monoclinic Ti2ScN3 [C2/m, monoclinic] by ML-DFT-r2SCAN -> bulk modulus 266 GPa
CoPd4Zn5 [R32] by ML-DFT-r2SCAN -> bulk modulus 148 GPa
Ca2V5Cu2Si6Ni3 [P4/mmm] by ML-DFT-r2SCAN -> bulk modulus 113 GPa
cubic cesium cadmium tribromide [Pm-3m, cubic] by ML-r²SCAN+rVV10 -> bulk modulus 32 GPa
rhombohedral CuKF6 [R-3m, rhombohedral] by ML-DFT-r2SCAN -> bulk modulus 27 GPa
tetragonal Cu3CrSc2Ge3 [P4_2/mcm, tetragonal] by ML-DFT-r2SCAN -> bulk modulus 111 GPa
cubic InNbPtSc [F-43m, cubic] by ML-DFT-r2SCAN -> bulk modulus 149 GPa
triclinic Pb3Mo4In6Cd3S8 [P-1, triclinic] by ML-r²SCAN+rVV10 -> bulk modulus 49 GPa
tetragonal Os3Si [P4/mmm, tetragonal] by ML-DFT-r2SCAN -> bulk modulus 329 GPa
Ta12CrO33 [P1] by ML-DFT-r2SCAN -> bulk modulus 167 GPa
VCr6N4 [P-6m2] by ML-DFT-r2SCAN -> bulk modulus 197 GPa
tetragonal FeAl2PtSr [P-4m2, tetragonal] by ML-DFT-r2SCAN -> bulk modulus 76 GPa
tetragonal In2Zn5Ti2N8 [I-4, tetragonal] by ML-DFT-r2SCAN -> bulk modulus 159 GPa
monoclinic C9H6VN6O2 [C2/m, monoclinic] by ML-r²SCAN+rVV10 -> bulk modulus 15 GPa
trigonal Cu2YLaGe2 [P-3m1, trigonal] by ML-DFT-r2SCAN -> bulk modulus 87 GPa
CsCl-type OsZr by ML-DFT-r2SCAN -> bulk modulus 223 GPa
rhombohedral Bi3ISe3 [R-3, rhombohedral] by ML-r²SCAN+rVV10 -> bulk modulus 21 GPa
Ti4V8Cu3Ru9 [P4/mmm] by ML-DFT-r2SCAN -> bulk modulus 224 GPa
tetragonal InNi2Y2 [P4/mbm, tetragonal] by ML-DFT-r2SCAN -> bulk modulus 88 GPa
melilite-type Be2Er2GeO7 by ML-DFT-r2SCAN -> bulk modulus 171 GPa
monoclinic Sc6SiS3 [P2_1/m, monoclinic] by ML-DFT-r2SCAN -> bulk modulus 86 GPa
Al3Co28Mo7 [P4/mmm] by ML-DFT-r2SCAN -> bulk modulus 206 GPa
Zn4GaGe7 [P-3m1] by ML-DFT-r2SCAN -> bulk modulus 66 GPa
trigonal Hf2Zr4B6Ir3 [P-3, trigonal] by ML-DFT-r2SCAN -> bulk modulus 218 GPa
CaBiSe2F [P4/nmm] by ML-r²SCAN+rVV10 -> bulk modulus 51 GPa
TiTaVC2 [R3m] by ML-DFT-r2SCAN -> bulk modulus 243 GPa
monoclinic IrAcSe3 [C2/m, monoclinic] by ML-DFT-r2SCAN -> bulk modulus 78 GPa
triclinic Mo2NiLi2O8 [P-1, triclinic] by ML-r²SCAN+U -> bulk modulus 95 GPa
cubic Ir4MgPd [F-43m, cubic] by ML-DFT-r2SCAN -> bulk modulus 261 GPa
monoclinic ZnBa2SbP [P2_1/m, monoclinic] by ML-r²SCAN+rVV10 -> bulk modulus 33 GPa
rhombohedral Sr8C4N3 [R-3m, rhombohedral] by ML-DFT-r2SCAN -> bulk modulus 36 GPa
orthorhombic VCaO3F [Pnma, orthorhombic] by ML-DFT-r2SCAN -> bulk modulus 72 GPa